Estimates, from a fitted model

# ML-estimated bandgap [eV]; ML-estimated Young's modulus [GPa]; ML-estimated modulus of rigidity [gigapascals]
CaEr2Ge3As2O15: 4.98 134 51
AgCd2Al0.5Ga0.5S4: 2.39 53 19.4
RbNa7Se4: 2.39 34.5 14.0
ZnAg2GeTe4: 0.80 44.7 16.3
Ba9HoEr3S13F4: 3.18 74 29.7
Tl3PO3: 2.51 25.7 9.8
Ca3AlP3: 1.81 86 35.2
HgGa4As4S: 1.12 92 36.7
MnTeBr: 1.73 30.5 12.1
Sn2In2Te5 (P-3m1, #164): 0.57 42.3 16.2
CeYV2O8: 2.28 127 46.4
Ag3As0.3P0.7Se4: 1.45 30.3 11.3
C4H19Cs19Hg7N3.98S0.02Se19: 2.08 17.9 6.9
Ba2P2Se2O11: 5.26 64 25.0
NaGe2Sn0.18Sb2.82: 0.72 37.4 14.8
ZrZn3Cd6O11: 2.75 118 43.8
BaLa2Al2CS5: 2.51 78 31.3
K2Si2Hg3S8: 2.87 34.2 13.2
EuGaNa0.1Ag0.9S3: 2.24 57 22.2
Ba0.3Cd0.7Te: 1.82 40.1 15.5
O3OsTl: 0.36 94 36.5
CoAl2S4: 1.95 92 35.9
RbHf2SnSbS9: 1.91 38.0 15.0
YbNb2AsO5: 1.16 166 64
Rb2TeBr4I2: 1.67 17.8 6.9
Cs3InO3 (P21/c, #14): 3.13 31.9 11.7
GdTl0.1Ga0.9Ta2O8: 4.65 183 70
K3Li4B7O14: 6.66 58 23.4
As4(SeTe)3: 0.86 47.0 18.7
cesium lithium chromate: 2.66 30.8 12.3
CsAg2BS3: 2.74 23.1 8.8
Sr0.02Ca0.98Mg2N2: 3.24 186 78